formula & space group & method & estimated bandgap [eV] \\
\hline
CoMoSi$_4$ & No. 123 & ML-r2SCAN & 0.00 \\
Ag6GaAl & P21/c & ML-r2SCAN & 0.00 \\
TiPt$_5$Si & No. 139 & ML-r2SCAN & 0.00 \\
CoAl$_2$Si & No. 36 & ML-r2SCAN & 0.00 \\